Properties predicted by machine learning for real and hypothetical materials (not first-principles results):

According to ML-r2SCAN, the (001) surface of Ba2SiSe4 (P21/c) has a surface energy of 0.33 J/m².
According to ML-r2SCAN, the (001) surface plane of tetragonal Cu3SmGe (P4mm, no. 99) has a surface energy of 1.41 J/m².